Sn2Cu4Co3 (space group R-3) / ML-r2SCAN / resistivity times mean free path along best axis 12.1 ×10⁻¹⁶ Ω m²
RuCoHfMg (space group Pmmn) / ML-r2SCAN / reflectance (650 nm) 53.8 %
Ag3Ga8LiS16 (space group P-1) / ML-r2SCAN / bulk over shear modulus 2.39
Bi2Fe2Ga2GdBO12 (space group P-1) / ML-r2SCAN shifted to the HSE06 gap / direct absorption at 589 nm 0.0 per μm
Zn7CdTe8 (space group F-43m), temperature: 300 K / ML-r2SCAN / frequency below which heat is carried (50%) 30.4 cm-1
Sc5Cu4Os (space group P4/mmm) / ML-r2SCAN / interband ε2 (0.5 eV) 62
Y3Cu2N6 (space group I4/mmm) / ML-r2SCAN / reflectance (633 nm) 43.2 %
AlNbY8EuO16 (space group Cmme) / ML-r2SCAN / distance to the next valence band of its spin 0.010 eV
tetragonal V8N(210) covered by hexagonal Ti3AlC2(0001) / ML-r2SCAN+rVV10 / contact potential 0.50 eV
In2Al4NiSr (space group P4/mmm) / ML-r2SCAN / resistivity times mean free path along best axis 16.7 ×10⁻¹⁶ Ω m²
CsUTiTe5 (space group Pmma) / ML-r2SCAN+rVV10 / elastic constant (C12) 17 GPa
NbTi2BC2O (space group P-3m1) / ML-r2SCAN / volume 10.15 Å³ per atom